{"formula": "Cu5 Dy4 P7", "sg": "I-42m", "xc": "ML-HSE06", "remark": "4f levels left out", "predicted E_gap [eV]": 0.00}
{"formula": "Au2 La5 Rh5 S3", "sg": "P-6", "xc": "ML-HSE06", "predicted E_gap [eV]": 0.00}
{"formula": "Au1 Ca24 Hf3 O32", "sg": "P4/mmm", "xc": "ML-HSE06", "predicted E_gap [eV]": 1.71}
{"formula": "Ge5 S2 Se2 Te3", "sg": "P21", "xc": "ML-HSE06", "predicted E_gap [eV]": 0.91}
{"formula": "As1 Ca1 Tl1", "sg": "P4/nmm", "xc": "ML-HSE06", "predicted E_gap [eV]": 0.09}
{"formula": "Al2 Co1 O6 V1", "sg": "R3", "xc": "ML-HSE06", "predicted E_gap [eV]": 2.81}
{"formula": "Al1 Sn1 Te1", "sg": "P1", "xc": "ML-HSE06", "predicted E_gap [eV]": 0.73}
{"formula": "Ti2InSb3", "sg": "P-4m2", "xc": "ML-HSE06", "predicted E_gap [eV]": 0.00}
{"formula": "Cd1 F4 K4 O1", "sg": "P4/nmm", "xc": "ML-HSE06", "predicted E_gap [eV]": 2.03}
{"formula": "K3 Nd4 Te8 Tl1", "sg": "R-3m", "xc": "ML-HSE06", "remark": "4f levels left out", "predicted E_gap [eV]": 1.59}
{"formula": "Y2Tm6ZnSb6", "sg": "C2/m", "xc": "ML-HSE06", "remark": "4f levels left out", "predicted E_gap [eV]": 0.00}
{"formula": "As1 Cu1 S2", "sg": "Pna21", "xc": "ML-HSE06", "predicted E_gap [eV]": 1.31}
{"formula": "skutterudite CoP3", "xc": "ML-evGW0", "predicted E_gap [eV]": 0.39}
{"formula": "GaSiAsS", "sg": "P3m1", "xc": "ML-HSE06", "predicted E_gap [eV]": 1.63}
{"formula": "B1 Ba3 O3 Sb1", "sg": "P63/mmc", "xc": "ML-HSEsol", "predicted E_gap [eV]": 2.32}
{"formula": "Cu2 F8 Mn1", "sg": "P21/c", "xc": "ML-HSE06", "predicted E_gap [eV]": 3.17}